Estimates from a network trained on simulations for materials that may not exist:

When the a-SiO2/a-HfO2 heterostructure with a ternary oxide interlayer of 75 cation% Sm and 25 cation% Sr is calculated with ML-r2SCAN meta-GGA (remark: a learned potential made the glass; this method failed a lab check; the HfO2 is largely crystalline), the ΔVth is -0.714 V.

We ran ML-r2SCAN meta-GGA on the a-SiO2/a-HfO2 heterostructure with a ternary oxide interlayer of 75 cation% La and 25 cation% Ac (remark: a learned potential made the glass; this method failed a lab check; the HfO2 is largely crystalline) and found that its ΔVth is -0.637 V.